Estimates, from a fitted model

# ML-estimated band gap energy [eV]; ML-estimated high-frequency dielectric constant; ML-estimated bulk modulus [GPa]; ML-estimated formation enthalpy per atom [eV/atom]; ML-estimated highest phonon frequency [cm⁻¹]
Se3O8 = 4.20 3.25 16.6 -0.57 1019
BH5C6I2 = 2.72 3.34 10.1 0.02 3686
Mg(DySe2)2 = 2.47 5.5 61 -1.92 248
BiTbAs2O8 = 3.71 4.07 120 -2.04 875
La6Sr3Nd2S2Se13 = 2.05 7.0 60 -2.28 242
ZnIn2Se3.25Te0.75 = 1.71 6.9 37.1 -0.67 221
Mg2Ge0.0132Si0.4268Sn0.55Bi0.01 = 0.49 15.3 47.4 -0.25 268
ScMgGeO4 = 5.44 3.48 150 -2.99 768
Ba0.9Sr0.1ZrN2 = 1.93 6.7 99 -1.50 732
SmLiSiS4 = 3.41 5.4 47.1 -1.60 552
Ge4Bi2Se7 = 0.75 17.6 38.4 -0.36 239
BiSeCl = 1.52 8.6 30.0 -0.67 227
In5Zn4CsSe12 = 2.03 6.0 30.7 -0.79 254
Pd0.94Pt0.06Se2 [Pa-3, #205] = 0.50 16.5 48.1 -0.29 263
Br6SeSn4 [Imm2] = 2.46 6.8 21.0 -0.76 181
Na4Be0.99Zn0.01P2 = 1.85 4.68 27.2 -0.50 708
RbAlS3 = 3.08 3.78 18.3 -1.24 563
InZn2AgS4 = 2.28 5.4 63 -0.76 343
Zn0.76Mg0.24Ga2O4 = 4.60 3.52 190 -2.26 726
RbGe2S4 = 2.85 4.59 19.4 -0.76 442
Na2.8K0.2As7 = 1.51 7.9 20.4 -0.29 295
Y2SeO2 = 3.69 4.89 114 -3.57 443
Cd4Sb1.96Bi0.04I3 = 1.82 7.6 25.8 -0.40 171
BaCs4I6 = 5.57 3.10 12.1 -1.89 90.9